Neural-network predictions for real and hypothetical materials (not calculations):

S0.55B0.31Ta0.14 glass | ML-r2SCAN+rVV10 (remark: a learned potential made the glass) | density: 4.2 g/cm³
CuMgCoO3 in P21/c, monoclinic | ML-r2SCAN+U | estimated band gap: 1.0 eV
Y10Ga3B2N15 in P21 | ML-r²SCAN (remark: without LO-TO splitting) | top optical phonon: 1198 cm⁻¹
LaOCl(001) with a Fe(110) overlayer | ML-r2SCAN+rVV10 with HSE06 band edges | electron barrier: 1.5 eV
LaRuPO in P4/nmm, tetragonal | ML-r²SCAN | bulk modulus: 110 GPa
AlHf4N3 in P63/mmc, hexagonal | ML-r2SCAN, quasi-harmonic to first order | mean linear thermal expansion at 300 K by r2SCAN: 7 10⁻⁶/K
Cu2WS4 in I-42m, tetragonal, (001) surface, from the bulk band edges | ML-r2SCAN+rVV10 | ionization potential: 5.9 eV
BaSi(BO3)2 in R-3c | ML-DD-r2SCANH with spin-orbit coupling | estimated band gap: 8.9 eV
quartz-type GeO2(0001) with a Ta(110) overlayer | ML-r2SCAN+rVV10 (remark: this method failed a lab check) | work of separation: 3.1 J/m²
Na2LiIn3Te3O12 in Imma, orthorhombic | ML-r2SCAN+U | estimated band gap: 2.8 eV
Fm-3m Pt(100) on Pnma Ba3GeO(010) | ML-r2SCAN+rVV10 with HSE06 band edges (remark: this method failed a lab check) | electron barrier: 0.9 eV
Se0.68Sb0.15Ge0.09Si0.08 glass | an ML model of a learned potential | density: 4.3 g/cm³
Y2Lu3Sc3N8 in P1, triclinic, vacancy on the N sublattice | ML-HSE (remark: further charges may be stable) | transition level above valence band (+1/0): 1.1 eV
amorphous SiO2/HfO2 interface modified by an oxide layer of 75 at.% V and 25 at.% Te on a cation basis | ML-r²SCAN (remark: a learned potential made the glass; this method failed a lab check; the HfO2 is largely crystalline) | threshold shift: -0.47 V
Rb2LaInBr6 in R3 | ML-r2SCAN+rVV10 | energy of formation: -1.8 eV per atom
Ca15Y5Bi2Ru6 in I-4, tetragonal | ML-r²SCAN | resistivity at 300 K: 110 μΩ cm
Sr3Al2V5NiO19 in P2/m, monoclinic, neutral vacancy on the O sublattice, O-rich conditions | ML-r2SCAN+U | defect formation energy: 2.9 eV
CsBa2TiO4F in I4/mcm, tetragonal | ML-r²SCAN (remark: without LO-TO splitting) | top optical phonon: 764 cm⁻¹
orthorhombic Sr2Nb2O7(010) deposited on hexagonal WSe2(0001) | ML-r2SCAN+rVV10 with HSE06 band edges | valence offset (film less substrate): -2.5 eV
K2Zn3SiP4 in C222, orthorhombic | ML-r²SCAN | estimated band gap: 0.8 eV
ScZrN in P-6m2 | ML-r²SCAN | resistivity at 300 K: 52 μΩ cm
Ca8Nb7O20(PO6)(O2)3 in P1 | ML-G0W0 with spin-orbit coupling | estimated band gap: 5.7 eV
LaSc5Ag4 in P4/mmm, (101) surface | ML-r²SCAN | work function: 3.2 eV
LiAc2AgO4 in P21, (20-1) surface | ML-r²SCAN | surface energy: 0.7 J/m²